Surrogate-model predictions for real and hypothetical materials (not calculations):

- Ti2NiB3 in R-3m: ML-r2SCAN shear modulus G 165 GPa
- CaTe in No. 225: ML-r2SCAN and r2SCAN+rVV10 ε$_s$ 11.0
- Ti$_4$C$_3$N in No. 139: ML-r2SCAN formation energy -1.26 eV atom⁻¹
- Zn2GeSiP4 in I-4, Al on Zn's site, in the growth that favours it most: ML-r2SCAN with HSE06 band edges (remark: further charges may be stable) defect formation energy with E$_F$ halfway between the VBM and CBM 0.16 eV
- Cs$_2$Rb$_2$Cd$_2$Si$_2$Se$_7$S in No. 11: ML-r2SCAN effective mass of holes 2.79 m₀
- AlSb in No. 186, point defect Mg$_{\mathrm{Al}}$: ML-r2SCAN+rVV10 with HSE06 band edges (remark: further charges may be stable) (0/−1) acceptor level above the valence band 0.04 eV
- tetragonal Ga$_2$Te$_5$(101)/zircon-type TbVO$_4$(100): ML-r2SCAN+rVV10 (remark: this method failed a lab check) work of interfacial separation 0.47 J m⁻²
- Ca$_2$RuO$_4$ in No. 139: ML-r2SCAN shear modulus G 76 GPa
- Ca4N2ClF in R-3m: ML-HSE06 ion-clamped dielectric constant 4.01
- (021) NbInB surface in No. 63: ML-r2SCAN+rVV10 vacuum work function 4.31 eV
- HfScMoAl in No. 38: ML-r2SCAN, quasi-harmonic to first order r2SCAN-calculated average linear thermal expansivity at room temperature 8.4 10⁻⁶/K
- TiAs4Au5 in P4/nmm: ML-r2SCAN shear modulus G 23.6 GPa
- Nb$_9$ZnCo$_6$Ge$_2$ in No. 51: ML-r2SCAN formation energy -0.18 eV atom⁻¹
- Ba$_2$Zn$_5$In$_2$F$_{16}$ in No. 63: ML-r2SCAN+rVV10, averaged at 300 K ⟨m$_h$*⟩ 5.0 m₀
- (110) TiSc$_2$Ca$_2$N$_5$ surface in No. 139: ML-PBEsol vacuum work function 4.02 eV
- NaPbInF6 in P42nm: ML-HSE06 estimated energy gap 5.86 eV